Machine-learning estimates for real and hypothetical materials (not calculations).

| Formula | Symmetry | Case | Functional | Remark | Result |
|---|---|---|---|---|---|
| SrSn0.25Ti0.75O3/YAlO3 on SrTiO3(001) | - | - | an ML model of a dielectric-dependent hybrid with spin–orbit coupling | this method failed a lab check | hole barrier from the first layer into the second 0.22 eV |
| Zr5Ge3O16 | C2 | neutral oxygen vacancy (V(O)), under oxygen-rich conditions | ML-DFT-r2SCAN | - | formation energy 3.48 eV |
| Ba5Pd2AlO11 | Pnma | neutral oxygen vacancy (V(O)), under oxygen-rich conditions | ML-DFT-r2SCAN | - | formation energy 0.49 eV |
| RbNaTa2O6 | P1 | neutral Ta vacancy, Ta-rich | ML-DFT-r2SCAN | - | formation energy 15.17 eV |